Estimated by a model fitted to DFT

compound, symmetry, system, theory, remark, result
ordered Hf0.5Zr0.5O2, Pc, "Cd-Sb pair (Cd_{Hf}–Sb_{Hf}), an ordered alloy", estimated HSE06, -, binding energy (positive if they attract) (between neutral defects) 3.62 eV
wurtzite GaN, -, Al-Hf pair (Al_{Ga}–Hf_{Ga}), estimated HSE06, -, binding energy (positive if they attract) (between neutral defects) 0.02 eV
zinc blende ZnSe, -, C-H pair (C_{i}–H_{i}), ML-estimated HSE06, -, binding energy (positive if they attract) (C_i(0) + H_i(+1) → C_i–H_i(+1)) 1.18 eV
rutile SnO2, -, N-Ti pair (N_{O}–Ti_{Sn}), surrogate HSE06, -, binding energy (positive if they attract) (N_O(+3) + Ti_Sn(0) → N_O–Ti_Sn(+3)) 1.05 eV
wurtzite ZnO, P63mc, Ag on Zn's site next to Mo on Zn's site, ML-predicted HSE06, -, binding energy (positive if they attract) (between neutral defects) 2.02 eV
β-Ga2O3, C2/m, Lu on Ga's site next to Sr on Ga's site, estimated HSE06, shallow levels aren't counted, transition level above valence band (+1/0) 0.64 eV
diamond cubic Si, Fd-3m, interstitial H next to interstitial Mn, surrogate HSE06, shallow levels aren't counted, transition level below conduction band (+1/0) 0.47 eV
sinoite (Si2N2O), -, Cl-K pair (Cl_{O}–K_{Si}), ML-estimated HSE06, shallow levels aren't counted, transition level above valence band (+1/0) 0.78 eV
anatase (TiO2), -, Hf-P pair (Hf_{Ti}–P_{O}), ML-predicted HSE06, -, binding energy (positive if they attract) (Fermi level at the host's own trapped hole's level) 0 eV
α-quartz SiO2, -, As-Y pair (As_{Si}–Y_{Si}), surrogate HSE06, shallow levels aren't counted, transition level above valence band (0/-2) 5.35 eV
C, Fd-3m, As-Zn pair (As_{C}–Zn_{C}), estimated HSE06, -, binding energy (positive if they attract) (As_C(+1) + Zn_C(0) → As_C–Zn_C(+1)) 1.83 eV
wurtzite BeO, P63mc, Be on O's site next to interstitial N, ML-HSE06, -, binding energy (positive if they attract) (Be_O(0) + N_i(0) → Be_O–N_i(0)) 4.95 eV